Machine-learning estimates for real and hypothetical materials (not calculations).

| Compound | Space group | System | Method | E_f [eV] |
|---|---|---|---|---|
| Pt8BaNa3 | R3m | neutral Ba vacancy, Ba-rich | ML-DFT (r2SCAN) | 3.70 |